ML-r2SCAN meta-GGA gives the (310) facet of Gd<sub>2</sub>Mo<sub>3</sub>O<sub>12</sub> [Ia-3d] a surface energy per unit area of 0.53 J/m2.

ML-r²SCAN+rVV10 with HSE06 band edges gives SnSe (100) [Pnma] on TiO<sub>2</sub> (100) [P4<sub>2</sub>/mnm] a hole barrier from SnSe into TiO<sub>2</sub> of 2.96 eV.

ML-r2SCAN meta-GGA predicts that MgGaOSCl [P-3m1] has a CBM effective mass of 0.35 m₀.

ML-GW (G₀W₀@HSE06) predicts that Mg4Al14Zn3O28 [I4/mmm] has a predicted bandgap of 7.70 eV.

ML-r2SCAN meta-GGA predicts that La<sub>2</sub>CeYTi<sub>2</sub>O<sub>10</sub> [P4] has a static dielectric constant κ of 38.6.

ML-r2SCAN meta-GGA gives the (101) surface of Mg(OH)F [Pnma] (from the bulk band edges) an ionisation energy of 6.87 eV.

ML-r²SCAN+rVV10 predicts that the neutral Te vacancy (V<sub>Te</sub>) in Mg<sub>4</sub>CdTe<sub>5</sub> [R3m] (in the tellurium-rich limit) has a formation enthalpy of 2.94 eV.

ML-r²SCAN+rVV10 with HSE06 band edges predicts that the Sc (0001)/single-layer BiOCl junction (remark: this method failed a lab check) has a Schottky barrier height for electrons of 0.40 eV.

ML-r2SCAN meta-GGA gives the a-SiO<sub>2</sub>/a-HfO<sub>2</sub> heterostructure with a ternary oxide interlayer of 50 cation% Y and 50 cation% Gd (remark: a learned potential made the glass; this method failed a lab check; the HfO2 is largely crystalline) a threshold-voltage change (ΔV<sub>TH</sub>) of -0.427 V.

ML-r²SCAN+rVV10 with HSE06 band edges gives orthorhombic Sr<sub>2</sub>Si (001) on orthorhombic Bi<sub>2</sub>MoO<sub>6</sub> (110) a hole barrier from Sr<sub>2</sub>Si into Bi<sub>2</sub>MoO<sub>6</sub> of 2.86 eV.

ML-r2SCAN meta-GGA gives Ca8Y7MgSb16Pd16 [I-4m2] a Drude plasma frequency of 2.51 eV.

ML-r2SCAN meta-GGA predicts that the neutral Al vacancy (V<sub>Al</sub>) in Ta<sub>4</sub>AlC<sub>3</sub> MAX phase (in the aluminum-rich limit) has a formation enthalpy of 2.11 eV.